Estimated by a model fitted to DFT

compound  space group  system  method  migration barrier [eV]
tantalum nitride (TaN)  #187  N-vacancy-assisted migration of N-site Pt, WC-type  estimated DFT (r2SCAN)  4.46